At the ML-DFT (r2SCAN) level, a film of Ir3Ta on SiO2 (remark: a learned potential made the glass) shows an unrelaxed W_sep of 1.03 J/m^2.
At the ML model of a dielectric-dependent hybrid+SOC level, a KTaO3/CaHf0.5Ti0.5O3 heterostructure on a (001) SrTiO3 substrate (remark: this method failed a lab check) shows a VBM of KTaO3 relative to CaHf0.5Ti0.5O3 of -0.05 eV.